However they are worded, all statements below give machine-learned estimates of the named method's results, not calculations or measurements. Some random noise has been added.

Next is the TiSi2/Ge(111) interface with an extra H atom between lattice sites (remark: an idealized interface), where ML-predicted r2SCAN puts the segregation energy per dopant atom at -1.1 eV.
In ML-predicted r2SCAN, the segregation energy (negative when the best interface site is more stable than a site inside the semiconductor) associated with substitutional Al on the Ge site located at the Ge(110)/NbSi2 boundary (remark: an idealized interface) is -0.2 eV.
ML-predicted r2SCAN | an extra Co atom between lattice sites at the plane of contact between amorphous Hf2La2O7 and Si(001) (remark: an idealized interface; a learned potential made the glass) | interfacial dopant segregation energy | 0.0 eV
For an interstitial Ag atom at an interface site in the NbO/Si(111) stack (remark: an idealized interface), the ML-predicted r2SCAN segregation energy (negative when the best interface site is more stable than a site inside the semiconductor) is about -1.5 eV.
The energy of segregation (dopant at the optimal interface site minus dopant in the semiconductor) obtained with ML-predicted r2SCAN for an interface between Sn and Si(001) containing the O_i defect (remark: an idealized interface) is -0.95 eV.
